| Crystal | Method | Remark | Electron Schottky barrier [eV] |
|---|---|---|---|
| P4/mmm FeNi(101) on Pmn21 AgCu2PS4(010) | ML-r²SCAN+rVV10 with HSE06 band edges | this method failed a lab check | 1.67 |
| Co₂Si(001) contact to Mg₂Sn(111) | ML-r²SCAN+rVV10 with HSE06 band edges | this method failed a lab check | 0.03 |
| TmAu(110) contact to Li₃Sb(111) | ML-r²SCAN+rVV10 with HSE06 band edges | this method failed a lab check; 4f levels left out | 0.47 |
| Al(100) contact to CdCl₂(0001) | ML-r²SCAN+rVV10 with HSE06 band edges | this method failed a lab check | 0.46 |
| Co₂FeAl(100) contact to NaCl(100) | ML-r²SCAN+rVV10 with HSE06 band edges | this method failed a lab check | 1.78 |
| Zr(0001) contact to Ca₃SnO(110) | ML-r²SCAN+rVV10 with HSE06 band edges | this method failed a lab check | 0.52 |
| Ba₂Nb₅O₉(001) contact to Cu₂CdSnTe₄(001) | ML-r²SCAN+rVV10 with HSE06 band edges | this method failed a lab check | 0.01 |
| Pt₂B(0001) contact to BaMg₂P₂(10-11), lattice match 4 | ML-r²SCAN+rVV10 with HSE06 band edges | this method failed a lab check | 0.38 |